Estimated by a model fitted to DFT

With ML-HSE06, we obtain for Br on S's site next to Ti on Mo's site in 2H-MoS2 in P63/mmc a binding energy of the pair in charge state 0 of 0.72 eV.
Calculations on the nearest-neighbour pair of an interstitial Cl atom and C substituting for O in rutile SnO2 with ML-estimated HSE06 yield an energy released by the reaction C_O(+5) + Cl_i(+1) → C_O–Cl_i(+6) of -0.99 eV.
With estimated HSE06, we obtain for a P_Al substitution beside substitutional niobium on the aluminum sublattice in α-Al2O3 a binding energy (positive if they attract) (Nb_Al(+2) + P_Al(+2) → Nb_Al–P_Al(+4)) of -1.3 eV.
With ML-HSE06, we obtain for substitutional B on the Hf sublattice next to substitutional Sr on the Hf sublattice in HfO2 in Pca21 (remark: shallow levels aren't counted) a thermodynamic charge transition level (-1/-3) from the valence band of 1.92 eV.
With ML-HSE06, we obtain for Ta occupying one Hf site with Lu at a site normally held by Zr as its nearest neighbour in Hf0.5Zr0.5O2 in hafnia's polar orthorhombic form, with Hf and Zr in alternate (001) planes (remark: shallow levels aren't counted) a charge transition level (-1/-2) below the conduction band minimum of 0.35 eV.
Calculations on a vacancy left by a missing Mg atom adjacent to a single Zn atom replacing Mg in rock-salt MgO with ML-predicted HSE06 yield a binding energy (positive if they attract) (between neutral defects) of 1.32 eV.
With ML-predicted HSE06, we obtain for a H interstitial beside Li substituting for Ti in anatase TiO2 a reaction energy gain for Li_Ti(+1) + H_i(+1) → Li_Ti–H_i(+2) of 0.33 eV.
Calculations on As on C's site next to a vacancy of C in 4H-SiC with ML-estimated HSE06 (remark: shallow levels aren't counted) yield a distance of the +2/+1 level below the conduction band of 2.05 eV.
With ML-predicted HSE06, we obtain for a Nb atom occupying a Hf site beside Mo on the Si site in hafnon, HfSiO4 (remark: shallow levels aren't counted) a -1/-2 level below the conduction band minimum of 1.34 eV.
Calculations on the C_Ga-F_N complex in wurtzite GaN with estimated HSE06 (remark: shallow levels aren't counted) yield a ε(+1/0) above the valence band maximum of 3.17 eV.
With estimated HSE06, we obtain for the Na_Si substitutional defect next to a single Ge atom replacing Si in α-quartz SiO2 in P3221 an energy gain upon Ge_Si(0) + Na_Si(+2) → Ge_Si–Na_Si(+2) of 0.44 eV.
Calculations on a single C atom replacing O and B at a site normally held by Zn on neighbouring sites in wurtzite ZnO with ML-estimated HSE06 (remark: shallow levels aren't counted) yield a transition level above valence band (+5/+3) of 0.3 eV.
Calculations on the 1NN complex of O at an interstitial site with interstitial Fe in diamond cubic Si in Fd-3m with ML-estimated HSE06 (remark: shallow levels aren't counted) yield a transition level for +1/0 relative to the VBM of 0.75 eV.
Calculations on Co on interstitial sites, q = +2 in hexagonal La2O3 with ML-estimated HSE06 yield a hopping barrier for long-range diffusion of 0.9 eV.
Calculations on O on the N sublattice as a nearest neighbour of Ag at a site normally held by Al in wurtzite AlN with surrogate HSE06 yield a binding energy (positive if they attract) (Ag_Al(0) + O_N(+1) → Ag_Al–O_N(+1)) of 0.76 eV.
Calculations on substitutional Ga on the Zn site as a nearest neighbour of the Mn_Zn substitutional defect in crystalline InGaZnO4, with Ga and Zn ordered in rows with estimated HSE06 yield an energy released by the reaction Ga_Zn(+1) + Mn_Zn(+2) → Ga_Zn–Mn_Zn(+3) of -0.65 eV.